Machine-learning estimates, not calculations

| Crystal | Space group | System | Functional | Remark | Result |
|---|---|---|---|---|---|
| hafnon (HfSiO4) | - | Ni on Si's site next to a vacancy of Hf | estimated HSE06 | shallow levels aren't counted | -4/-5 level, VBM-referenced 3.55 eV |
| wurtzite GaN | - | La occupying one Ga site in the first coordination shell of an empty Ga lattice site | estimated HSE06 | shallow levels aren't counted | transition level above valence band (+2/+1) 0.41 eV |
| molybdenite (MoS2) | P63/mmc | substitutional oxygen on the sulfur sublattice beside manganese on the molybdenum site | surrogate HSE06 | shallow levels aren't counted | transition level above valence band (+1/0) 0.28 eV |
| B4 ZnO | - | nearest-neighbour pair of a single Mn interstitial and one B atom in place of a host Zn atom | ML-predicted HSE06 | shallow levels aren't counted | ε(+3/+2) referenced to the valence band edge 0.99 eV |
| CuAu-type InGaAs2 | - | Te occupying one As site directly beside a single Ta atom replacing In, an ordered alloy | surrogate HSE06 | shallow levels aren't counted | transition level above valence band (+2/+1) 0.12 eV |
| monoclinic HfO2 | P21/c | Cd on Hf's site next to interstitial N | estimated HSE06 | shallow levels aren't counted | -1/-3 level, VBM-referenced 3.25 eV |
| β-Ga2O3 | - | complex of a Mo_Ga substitution and Se replacing an O atom | ML-predicted HSE06 | shallow levels aren't counted | +1/0 thermodynamic level (from VBM) 3.08 eV |
| silicon | - | Te_Si substitution paired with a chromium interstitial | surrogate HSE06 | shallow levels aren't counted | position of the +1/0 level above the VBM 1.1 eV |
| α-Al2O3 | R-3c | nearest-neighbor pair of a F interstitial and Ca replacing an Al atom | estimated HSE06 | shallow levels aren't counted | 0/-1 ionization level above the VBM 1.49 eV |
| monoclinic ZrO2 | - | carbon replacing a zirconium atom paired with an extra, interstitial fluorine atom | surrogate HSE06 | shallow levels aren't counted | transition level above valence band (-1/-3) 4.4 eV |
| zinc-blende GaAs | - | Cl_i interstitial next to an extra, interstitial Cr atom | surrogate HSE06 | shallow levels aren't counted | 0/-1 thermodynamic level (from VBM) 1.24 eV |